Properties predicted by machine learning for real and hypothetical materials (not first-principles results)

## CdCaTl2F6 (P4/mmm, tetragonal)
ML-r2SCAN results
valence-band hole effective mass: 1.66 m_0

## HfAg2Br6 (P4_2/mnm, tetragonal)
ML-r2SCAN results
valence-band hole effective mass: 1.32 m_0

## BiLaO2Se (Cmcm, orthorhombic)
ML-r2SCAN results
valence-band hole effective mass: 1.13 m_0

## CsH10C15NO5 (P21)
ML-r2SCAN+rVV10 results
valence-band hole effective mass: 10.0 m_0

## Ga12SbAs2P9 (Cm, monoclinic)
ML-r2SCAN+rVV10 results
valence-band hole effective mass: 0.38 m_0

## CaMg(O2)2 (R-3)
ML-r2SCAN+rVV10 results
valence-band hole effective mass: 3.4 m_0

## C2H7O8PBa (P-1, triclinic)
ML-r2SCAN+rVV10 results
valence-band hole effective mass: 13.5 m_0

## GaTi8O16 (P-1)
ML-r2SCAN+U results
valence-band hole effective mass: 14.8 m_0

## Cd4Be3Si3O12Te (P-43n)
ML-r2SCAN results
valence-band hole effective mass: 12.1 m_0

## GaRb2CsO3 (C2/m, monoclinic)
ML-r2SCAN results
valence-band hole effective mass: 12.0 m_0

## ZrAl2O5 (Cmcm, orthorhombic)
ML-r2SCAN+rVV10, averaged at 300 K results
avg. m_h*: 1.59 m_0

## Rb2YPuO6 (Fm-3m)
ML-r2SCAN results
valence-band hole effective mass: 3.12 m_0

## Er2B3Mo2Rh3F30 (Pmm2, orthorhombic)
ML-r2SCAN+U results
valence-band hole effective mass: 27.9 m_0

## PbFr2F6 (P-3m1, trigonal)
ML-r2SCAN results
valence-band hole effective mass: 15.5 m_0

## ZrRbFr2OF5 (I4mm, tetragonal)
ML-r2SCAN results
valence-band hole effective mass: 4.9 m_0

## ULi2K2Se4 (C2/m, monoclinic)
ML-r2SCAN+rVV10 results
valence-band hole effective mass: 3.8 m_0